ML-r2SCAN+U predicts that CrZn$_{2}$V$_{3}$Nb$_{4}$O$_{14}$ [I4mm] has a mean linear thermal expansion at 300 K of 4.9 ppm/K.
ML-r2SCAN, quasi-harmonic to first order gives LaPd2In3 [P6/mmm] a mean linear thermal expansion at 300 K by r2SCAN of 15.1 10⁻⁶/K.
ML-r²SCAN gives PtCo$_{3}$ [I4/mmm] a mean linear thermal expansion at 300 K of 11.3 ppm/K.
ML-r2SCAN, quasi-harmonic to first order gives Sc6Sn2C [Fm-3m] a mean linear thermal expansion at 300 K by r2SCAN of 10.8 10⁻⁶/K.
ML-r2SCAN+rVV10, quasi-harmonic to first order predicts that CuCsO$_{4}$ [P2$_{1}$2$_{1}$2$_{1}$] has a mean linear thermal expansion at 300 K by r2SCAN of 27.3 10⁻⁶/K.
ML-r2SCAN, quasi-harmonic to first order gives InYB$_{2}$O$_{6}$ [R-3] a mean linear thermal expansion at 300 K by r2SCAN of 4.0 10⁻⁶/K.
ML-r²SCAN gives ZrTa2N [R3m] a mean linear thermal expansion at 300 K of 5.8 ppm/K.
ML-r2SCAN, quasi-harmonic to first order predicts that In$_{23}$Ca$_{4}$ [P6/mmm] has a mean linear thermal expansion at 300 K by r2SCAN of 22.3 10⁻⁶/K.
ML-r2SCAN, quasi-harmonic to first order gives AgLiGeO$_{2}$ [Iba2] a mean linear thermal expansion at 300 K by r2SCAN of 14.1 10⁻⁶/K.
ML-r²SCAN predicts that PdO2 [Pbcn] has a mean linear thermal expansion at 300 K of 5.1 ppm/K.
ML-r²SCAN gives GaCa$_{4}$N [Cmcm] a mean linear thermal expansion at 300 K of 14.8 ppm/K.
ML-r²SCAN predicts that BiSc$_{7}$ [Fm-3m] has a mean linear thermal expansion at 300 K of 12.1 ppm/K.
ML-r2SCAN, quasi-harmonic to first order predicts that AlHfBO5 [P21/m] has a mean linear thermal expansion at 300 K by r2SCAN of 4.1 10⁻⁶/K.
ML-r2SCAN, quasi-harmonic to first order predicts that La14Mg2Ni3Sn3 [R-3m] has a mean linear thermal expansion at 300 K by r2SCAN of 11.9 10⁻⁶/K.
ML-r2SCAN, quasi-harmonic to first order gives ScYSrTe$_{4}$ [P2/m] a mean linear thermal expansion at 300 K by r2SCAN of 12.9 10⁻⁶/K.
ML-r2SCAN, quasi-harmonic to first order predicts that Sc$_{4}$CCl$_{6}$ [Pbam] has a mean linear thermal expansion at 300 K by r2SCAN of 16.5 10⁻⁶/K.